{"formula": "HfO2", "sg": "P2_1/c, No. 14", "case": "point defect Nb_{Hf}", "xc": "ML-PBE0", "remark": "further charges may be stable", "(+1/0) level relative to the valence band maximum [eV]": 3.9}